A fitted model's guesses.

Calculations on orthorhombic Rb₂NaScO₃ [Cmme] with ML-DFT-r2SCAN yield a distance to the next valence band of 0.005 eV.

Calculations on tetragonal CsKLi₂Se₂ [P4mm] with ML-DFT-r2SCAN yield a distance to the next valence band of 0.001 eV.